Values estimated by a neural network for possibly hypothetical materials.

ML-DFT-r2SCAN predicts that K6SnWSe8 (potassium tin tungsten selenide) (F-43m, #216) has a square of the largest thickness-shear coupling factor k of 4.1 %.

ML-r2SCAN with spin–orbit coupling gives C16H11CuN4O3 (P-1, #2) a spin-orbit-induced spin splitting in the conduction band of 0.0 meV.

ML-DFT-r2SCAN gives Cu12Fe4Pt3Rh3Sb6 (I4/mmm, #139) an imaginary dielectric function ε2 (interband only) at 1 eV of 39.5.

ML-r2SCAN+rVV10 predicts that BaPb15Se16 (barium lead selenide) (Im-3m, #229) has a CB1–CB2 separation of 0.14 eV.